{"formula": "InAg2Zn", "sg": "F-43m", "xc": "ML-r²SCAN", "plasma frequency [eV]": 8.13}
{"formula": "LuBaHO2", "sg": "P-1, no. 2", "case": "Lu and Ba on each other's sites, charge: 0", "xc": "ML-r²SCAN", "energy to exchange two nearby atoms [eV]": 2.58}
{"formula": "Ti3SiC2 on β-Ga2O3(001)", "xc": "ML-r2SCAN with HSE06 band edges", "remark": "this method failed a lab check", "electron barrier [eV]": -0.13}
{"formula": "monolayer antimonene on Re(0001)", "xc": "ML-r2SCAN+rVV10", "unrelaxed work of separation [J/m²]": 1.57}
{"formula": "double perovskite MnNiIn2O6", "case": "(11-2) face", "xc": "ML-r2SCAN+U", "surface energy [J/m²]": 1.44}
{"formula": "Pm-3m HoTl(110) on top of Fm-3m Cu(100), coincidence cell 4", "xc": "ML-r2SCAN+rVV10", "remark": "this method failed a lab check", "work of separation [J/m²]": 2.62}
{"formula": "WAl6Zn3", "sg": "P4/nmm", "xc": "ML-r²SCAN", "bulk modulus [GPa]": 109}
{"formula": "junction between Hg0.0625Cd0.125Mg0.8125S0.3125Te0.6875 and Mg0.6875Cd0.3125Te (substrate: Zn0.125Cd0.875Te(001))", "xc": "ML-HSE06+SOC", "remark": "this method failed a lab check", "hole barrier from the first layer into the second [eV]": -0.07}
{"formula": "In2Te3CS7", "sg": "P-3", "case": "temperature: 300", "xc": "ML-r²SCAN", "mean lattice thermal conductivity with one isotope of each element at 300 K by the Boltzmann equation in r2SCAN [W/(m K)]": 0.87}
{"formula": "Sn5Ag2Fe15Sr", "sg": "Fmm2, no. 42", "xc": "ML-r²SCAN", "estimated band gap [eV]": 0.00}
{"formula": "Fm-3m TaC(100)/P63/mmc CaIn2P2(0001) Schottky contact", "xc": "ML-r2SCAN+rVV10 with HSE06 band edges", "remark": "this method failed a lab check", "electron barrier [eV]": 1.18}
{"formula": "Al3O7P", "sg": "R3m, no. 160", "case": "native oxygen interstitial (O_{i})", "xc": "ML-DD-RSH-CAM", "remark": "further charges may be stable", "transition level above valence band (+1/0) [eV]": 3.17}
{"formula": "Na2CS3", "sg": "C2/c", "xc": "ML-r²SCAN", "bulk modulus [GPa]": 20.4}
{"formula": "BaLi3SbO5", "sg": "P-1, no. 2", "case": "(11-1) face", "xc": "ML-r²SCAN", "surface energy [J/m²]": 0.77}
{"formula": "CuSr2S3", "sg": "Fdd2, no. 43", "case": "strontium antisite on the copper site (SrCu)", "xc": "ML-r2SCAN with HSE06 band edges", "remark": "further charges may be stable", "transition level above valence band (+1/0) [eV]": 1.32}
{"formula": "Sc7Ge2Se6", "sg": "Fm-3m", "xc": "ML-r²SCAN", "estimated band gap [eV]": 0.00}